Estimated by a model fitted to DFT

## rhombohedral bismuth(0001) with a tetragonal CuAu(110) overlayer
estimated r²SCAN+rVV10 results
work of separation: 1.16 J/m²

## tetragonal calcium molybdate (001) with an orthorhombic AlGaN2(100) [wurtzite (11-20)] overlayer
estimated r²SCAN+rVV10 results
work of separation: 2.2 J/m²

## hexagonal holmium(10-11) with a hexagonal AuSn(0001) overlayer
estimated r²SCAN+rVV10 results
work of separation: 3.24 J/m²

## Fm-3m SrTe(100) on I-42d CuAlSe2(110)
estimated r²SCAN+rVV10 results
work of separation: 0.39 J/m²

## monoclinic cobalt monogermanide (100) with a tetragonal zirconium silicon selenide (001) overlayer
estimated r²SCAN+rVV10 results
work of separation: 0.83 J/m²

## fcc lead(110) with a tetragonal Nb5Te4(110) overlayer
estimated r²SCAN+rVV10 results
work of separation: 0.61 J/m²

## rhombohedral RbSmS2(0001) with a hexagonal PtSb(10-10) overlayer
estimated r²SCAN+rVV10 results
remark: this method failed a lab check: work of separation
work of separation: 0.29 J/m²

## perovskite neodymium gallate (001) with an orthorhombic strontium stannate (001) overlayer
estimated r²SCAN+rVV10 results
work of separation: 3.09 J/m²